# Predictions of a model fitted to DFT for real and hypothetical materials (not calculations)

[ML-DFT-r2SCAN] Ba2Fe2OSe2F2 (space group I4/mmm) (remark: without LO-TO splitting): highest-frequency Γ mode without LO–TO splitting = 366 cm^-1